Learned estimates of DFT results for materials that may not exist.

We ran ML-r2SCAN on Li2Ga3(As3O10)(AsO4)2 (P31) and found that its formation energy is -1.64 eV/atom. When the N$_{Se}$ defect in Ba$_2$B$_4$Se$_{13}$ (P2$_1$/c) is calculated with ML-r2SCAN with HSE06 band edges (remark: further charges may be stable), the transition level above valence band (0/-1) is 0.83 eV. When the Zr$_{Nb}$ defect in monoclinic double perovskite NbInSr$_2$O$_6$ is calculated with ML-r2SCAN with HSE06 band edges (remark: further charges may be stable), the transition level above valence band (0/-1) is 1.01 eV. When F on O's site in ZnInGaO4 (Cmcm) (in the growth that favours it most) is calculated with ML-r2SCAN with HSE06 band edges (remark: further charges may be stable), the formation energy with Fermi level in mid gap is -0.93 eV. When Cd(0001) on a CaO(110) (rock salt structure) substrate is calculated with ML-r2SCAN+rVV10 (remark: this method failed a lab check), the work of separation is 1.16 J/m². We ran an ML model of a learned potential on a-Si$_{0.79}$La$_{0.21}$O$_{1.2}$N$_{0.47}$ and found that its density is 3.50 g/cm³. We ran ML-r2SCAN on AlCuO$_2$ (Pna2$_1$) and found that its electronic permittivity by r2SCAN is 4.19. We ran ML-r2SCAN+rVV10 on the As(01-12)–HfS$_2$ monolayer interface and found that its unrelaxed work of separation is 0.34 J/m². When Na(110) on Mo2B(101) (CuAl2 structure) is calculated with ML-r2SCAN+rVV10 (remark: this method failed a lab check), the work of separation is 1.48 J/m². We ran ML-PBEsol on the (010) facet of GaTa$_3$Zr$_3$Br$_3$N$_9$ (P-1) and found that its ionization potential is 6.35 eV. When the (01-12) facet of BeSrO$_2$ (R-3c) is calculated with ML-r2SCAN, the ionization potential is 4.34 eV. We ran ML-r2SCAN on CdTa on amorphous ZrO2 (remark: a learned potential made the glass) and found that its unrelaxed work of separation is 0.97 J/m². When Sr and Zr on each other's sites in Sr2Zr7O16 (R-3) (charge: 0) is calculated with ML-r2SCAN, the energy to exchange two nearby atoms is 2.30 eV. When Al$_3$Pd$_2$Y (C2/m) is calculated with ML-r2SCAN, the plasma frequency is 4.08 eV. When the a-Sr$_{0.7}$Hf$_{0.3}$O$_{1.3}$–WSe$_2$ monolayer interface is calculated with ML-r2SCAN with hybrid band edges (remark: a learned potential made the glass; this method failed a lab check), the electron barrier is 2.87 eV. When the (100) surface of CsNiPb4 (I4/mcm) is calculated with ML-r2SCAN, the surface energy is 0.23 J/m2. We ran ML-r2SCAN on Pt$_7$Pd$_{14}$Cu$_7$Y$_3$O$_{46}$ (P2/m) and found that its plasma frequency is 1.16 eV. We ran ML-r2SCAN on the interchange of one Au atom and one Ga atom in GaAuZn (P-62m) (charge: 0) and found that its energy to exchange two nearby atoms is 0.30 eV. When the MgS$_{1-x}$Te$_x$ (x = 0.6875)/In$_x$Al$_{1-x}$As (x = 0.75) interface (substrate: InP(001)) is calculated with ML-HSE06 with spin–orbit coupling (remark: this method failed a lab check), the electron barrier from the first layer into the second is -1.06 eV. When the Sn(101)–arsenene monolayer interface is calculated with ML-r2SCAN+rVV10, the unrelaxed work of separation is 0.39 J/m². When Ba3Mn2Cu8Ni15 (Cm) is calculated with ML-r2SCAN, the plasma energy in r2SCAN is 2.58 eV. We ran ML-r2SCAN on amorphous SiO2/HfO2 with an oxide layer of 75% Ce and 25% Zr (remark: a learned potential made the glass; this method failed a lab check; the HfO2 is largely crystalline) and found that its threshold shift is -0.440 V. We ran ML-r2SCAN+rVV10 on SnSrTe$_2$ (Cm) and found that its hole mass is 0.227 m_e. When amorphous Ge82Ca10C8 oxynitride with 28% N is calculated with ML-r2SCAN+rVV10 (remark: a learned potential made the glass), the formation energy is -1.44 eV/atom. When ScLaO$_3$ (P2$_1$/m) is calculated with ML-r2SCAN (remark: without LO-TO splitting), the highest zone-center phonon is 682 cm-1. When PdSn on AlGaN2(000-1) is calculated with ML-r2SCAN, the interface energy is 2.17 J/m². When amorphous Se55Sn28W17 oxide is calculated with ML-r2SCAN+rVV10 (remark: a learned potential made the glass), the formation energy is -1.51 eV/atom. When amorphous SiO2/HfO2 with an oxide layer of Ti is calculated with ML-r2SCAN (remark: a learned potential made the glass; this method failed a lab check; the HfO2 is largely crystalline), the threshold shift is -0.090 V. When an Er$_2$O$_2$Se(0001)/Li$_2$O(111) junction is calculated with ML-r2SCAN+rVV10 (remark: this method failed a lab check), the work of separation is 0.68 J/m². When MoCrF$_7$ (I4$_1$md) is calculated with ML-r2SCAN+U, the electron effective mass is 5.7 m_e. When a-TiO$_2$-HfO$_2$-Al$_2$O$_3$ (molar ratio 61.6:30.3:8.1) is calculated with ML-r2SCAN+rVV10 (remark: a learned potential made the glass), the density is 5.57 g/cm³. When the (11-26) surface of HfZr2Ti9 (R-3m) is calculated with ML-r2SCAN, the work function is 3.55 eV.